Machine-learning estimates for materials that may not exist.

(100) LiIr₃S₄ surface [P-1]
functional: an ML model of the study of adsorption in HSE06 (starting from r2SCAN's structures)
HSE06 adsorption energy of H: -0.64 eV